Task: estimate the ML-r2SCAN result for monoclinic ZnKAsTe₃ (space group P2₁/m, No. 11) (300 K).
Answer: isotopically pure lattice thermal conductivity 0.67 W m⁻¹ K⁻¹